ML estimates for possibly hypothetical materials

ML-r2SCAN+rVV10 with HSE06 band edges gives Pnnm PtGe2(010) on Fm-3m ZrO2(111) (remark: this method failed a lab check) an electron barrier of 1.11 eV.
ML-HSE06+D3 predicts that Mn₃HTe₂Cl (P222₁) has an estimated band gap of 1.90 eV.